Estimates, from a fitted model

Columns: ML-estimated band-gap energy [electron volts]; ML-estimated thermal conductivity k [W m⁻¹ K⁻¹]; ML-estimated maximum zone-centre phonon frequency [cm⁻¹]
BeCu2SnS4 (I-4), 1.79, 3.8, 561
La₄C₃Mg₆O₆, 1.72, 3.8, 652
OsSSe, 1.53, 13, 412
AgCuAl₂S₄, 3.31, 1.3, 458
GaSb₀.₉Bi₀.₁, 0.44, 9, 230
GdRhO₃, 1.74, 4.8, 639
LiBr₀.₂I₀.₈ (Fm3̄m, #225), 5.92, 0.9, 177
La₂Mn₂S₂O₃, 1.74, 2.2, 506
La5As2S9Co3, 0.79, 1.2, 350
RbH2I0.6P2.4O9, 4.23, 1.2, 2084
Bi₀.₇₄Sb₀.₂₆SeI, 1.35, 0.60, 201
Cs₃Ga₅Te₉, 1.50, 0.9, 244
S2NI (Pnma), 2.13, 2.0, 1112
Li₃Al₆IO₁₀, 6.03, 4.0, 928
Tl₀.₉₆Na₀.₀₄Se (I4/mcm, #140), 0.82, 0.41, 204
Bi₀.₄₆Sb₁.₅₄Se₂.₅S₀.₅, 1.00, 0.62, 259
AgSb(SO₄)₂, 3.79, 1.1, 1220
Pb₀.₈Sr₀.₂Se, 0.69, 0.9, 99.9
BaBe₂As₂, 0.94, 4.2, 513
Rb₃BH₆, 4.86, 1.2, 2231
TiO₁.₈₄Ge₀.₁₆, 0.75, 2.6, 748
Hg₃AsH₂Se₄Cl₃, 2.48, 0.47, 1247
Sr₂ZrTe₄, 0.61, 0.73, 211
YPN₂O, 4.78, 6.3, 1164